Approximate values: calculated results with some random noise added.

For B_Si in the film at the a-Ti₀.₃₃Si₀.₆₇/Si interface (sample 3, site 3, neighbors: 2 Ti, 4 Si), the segregation energy relative to the bulk expected from approximate HSE06 + SOC is about -0.27 eV.
For the vacancy-H pair (v_O–Hᵢ) in rutile germanium dioxide, the metastable charge-state transition level (3+/2+) under the CBM expected from approximate HSE06 is 2.1 eV.
Within the approximate HSE06 approximation, the binding energy (positive = bound) for neutral pair from neutral constituents for Sc on Mg's site next to a vacancy of Mg in MgO (Fm-3m) takes the value 6.02 eV.
Q: What is the approximate HSE06 dopant energy difference (Si₀.₇₅Ge₀.₂₅ interior minus Si interior) for Sb substituting for Ge or Si at the Si₀.₇₅Ge₀.₂₅/Si(001) heterointerface (1.69×10¹⁴ per cm²) (remark: the alloy is an ordered stand-in)? A: -0.1 eV.
For Mg on Si's site next to Si on N's site in beta-Si3N4 (P63/m), approximate HSE06 gives the charge-state transition level (3+/+) referenced to the VBM as 1.96 eV.
According to approximate HSE06, the metastable charge-state transition level (-/2-) referenced to the VBM for the Al-O pair (Al_Si–O_N) in Si₂N₂O (disilicon dinitride oxide) (Cmc2₁) (remark: the host may rearrange around Al_Si–O_N(-2)) equals 5.02 eV.
Approximate r2SCAN+rVV10 | ZnWO₄(010) on SiO₂(001) [I-42d] | ideal work of separation | about 1.95 J/m2
The approximate r2SCAN number for the interfacial segregation energy (Si bulk reference) of Cl_i at the Ge/Si(001) heterointerface (1.69×10¹⁴ per cm²) (remark: another sort of site lies lower) is -0.1 eV.
For the valence band step from HfO₂ to NdAlO₃ for R-3c NdAlO3(01-12) on Pbca HfO2(010) (remark: 4f levels left out), the approximate r2SCAN+rVV10 with HSE06 band edges value is about 0.6 eV.
